Output of a DFT surrogate for known or invented materials:

formula  symmetry  system  method  remark  result
Cs23V12O35  P1  -  ML-HSE  -  predicted band gap 1.92 eV
W(100) (Im-3m)/tetragonal K2PdCl4(001)  -  -  ML-r²SCAN+rVV10  this method failed a lab check  work of separation 1.21 J/m²
La4Dy2Te3As2O9  P3m1  Dy migration by the vacancy mechanism, charge: 3, path: the easiest  ML-HSE06 on a learned potential's paths  -  migration barrier 2.64 eV
Ba3Zr2SiGe5  Immm  neutral Ge vacancy, Ge-rich chemical potentials  ML-r²SCAN  -  formation energy 1.39 eV
Ge13Pt3  Amm2  -  ML-r²SCAN  -  plasma frequency 3.39 eV
Ca3GeSe5  Fm-3  temp. 300 K  ML-r²SCAN  -  isotopically pure lattice thermal conductivity 1.20 W/(m K)
Sc2GaS(11-2) surface  P2/m  -  ML-RPBE  -  adsorption energy of H by RPBE -0.40 eV
Ca5Ge2Si  I4/mcm  -  ML-r²SCAN  -  shear modulus 31.1 GPa
Ag3Sn2(100) surface  Cmce  -  ML-r²SCAN+rVV10  -  work function 4.41 eV
SmCrAg2Ge2S8  Imma  temp. 300 K  ML-r²SCAN  -  isotopically pure lattice thermal conductivity 1.61 W/(m K)
GaN(000-1)/Y5Si3 interface  -  -  ML-r²SCAN with HSE06 band edges  this method failed a lab check  electron barrier 0.75 eV
CoIrZnAl(100) surface  F-43m  -  ML-r²SCAN  -  work function 4.29 eV
CeCrTlO6  P-31c  -  ML-r²SCAN+U  -  shear modulus 50 GPa
C20H30Cl4O10  P-1  -  ML-r²SCAN+rVV10  -  mean electron effective mass 9.7 m_e
Y6Ge12K4N9(101) surface  C2/m  -  ML-r²SCAN  -  work function 3.20 eV
SrCdMnTe3  Cmcm  temp. 300 K  ML-r²SCAN+rVV10  -  isotopically pure lattice thermal conductivity 0.73 W/(m K)